Approximate values from a learned model for known or invented materials (not simulated directly)

At the ML model of a dielectric-dependent hybrid + SOC level, Sr0.5Ca0.5TiO3/K0.5Na0.5NbO3 on KTa0.5Sb0.5O3(001) (remark: this method failed a lab check) shows a CBM of K0.5Na0.5NbO3 relative to Sr0.5Ca0.5TiO3 of -0.7 eV. At the ML model of a dielectric-dependent hybrid + SOC level, the β-AlIn0.25Ga0.75O3–β-Al0.5In0.5GaO3 heterointerface, (−201) orientation, at the in-plane lattice constant of β-Al0.5Ga1.5O3 (remark: this method failed a lab check) shows a CBM of β-Al0.5In0.5GaO3 relative to β-AlIn0.25Ga0.75O3 of -0.6 eV. According to an ML model of a dielectric-dependent hybrid + SOC, the LaScO3–Ba0.5Pb0.5Zr0.5Sn0.5O3 heterointerface, (001) orientation, at the in-plane lattice constant of Ba0.5Ca0.5ZrO3 (remark: this method failed a lab check) has a CBM of Ba0.5Pb0.5Zr0.5Sn0.5O3 relative to LaScO3 of -1.4 eV. At the ML model of a dielectric-dependent hybrid + SOC level, β-AlGaO3/β-Al0.75In0.25GaO3 on β-In0.25Ga1.75O3(010) (remark: this method failed a lab check) shows a CBM of β-Al0.75In0.25GaO3 relative to β-AlGaO3 of -0.5 eV.